Machine-learning estimates, not calculations

* Fm-3m Co2MnGa(110) on Pnma CoB(210): ML-estimated r2SCAN+rVV10 W_sep 4.37 J m⁻²
* cubic SrTl (100) covered by hexagonal Pt2Si3 (10-10): ML-estimated r2SCAN+rVV10 W_sep 2.14 J m⁻²
* orthorhombic SrCaSi (001) covered by hexagonal Hf (0001): ML-estimated r2SCAN+rVV10 (remark: this method failed a lab check: work of separation) W_sep 1.82 J m⁻²
* hexagonal BaAgP (10-12) covered by orthorhombic NbB (001): ML-estimated r2SCAN+rVV10 (remark: this method failed a lab check: work of separation) W_sep 2.12 J m⁻²
* tetragonal CaHCl (001) covered by hexagonal MnAs (10-10): ML-estimated r2SCAN+rVV10 (remark: this method failed a lab check: work of separation) W_sep 0.29 J m⁻²
* I4/mmm Hf3Te2(001) on I41/amd TiO2(112): ML-estimated r2SCAN+rVV10 (remark: this method failed a lab check: work of separation) W_sep 0.38 J m⁻²
* trigonal Sb2Te (0001) covered by δ-Ni2Si (101): ML-estimated r2SCAN+rVV10 W_sep 1.51 J m⁻²
* P63/mmc Os(0001) on Pmn21 AgCd2GaS4(100): ML-estimated r2SCAN+rVV10 (remark: this method failed a lab check: work of separation) W_sep 1.75 J m⁻²
* P63/mmc Cd(10-11) on Pm-3m TbHg(110): ML-estimated r2SCAN+rVV10 W_sep 1.75 J m⁻²
* fcc Au (110) covered by TiSi2 (010) (Fddd): ML-estimated r2SCAN+rVV10 W_sep 2.59 J m⁻²
* cubic GaAs (110) covered by cubic Co2MnSi (111): ML-estimated r2SCAN+rVV10 (remark: this method failed a lab check: work of separation) W_sep 2.5 J m⁻²
* columbite MgNb2O6 (100) covered by hexagonal GaN (11-20): ML-estimated r2SCAN+rVV10 W_sep 1.5 J m⁻²
* trigonal GeO2 (10-11) covered by hexagonal MoC (11-20): ML-estimated r2SCAN+rVV10 (remark: this method failed a lab check: work of separation) W_sep 2.31 J m⁻²
* cubic NbN (100) covered by orthorhombic CrB (010): ML-estimated r2SCAN+rVV10 W_sep 3.38 J m⁻²
* P-4m2 CdZnTe2(100) [zincblende (110)] on Fm-3m KF(100): ML-estimated r2SCAN+rVV10 W_sep 0.24 J m⁻²
* Cr (110) bonded to Ca-terminated CaSnO3 (010): ML-estimated r2SCAN+rVV10 (remark: this method failed a lab check: a work of adhesion's change between two substrates) W_sep 1.46 J m⁻²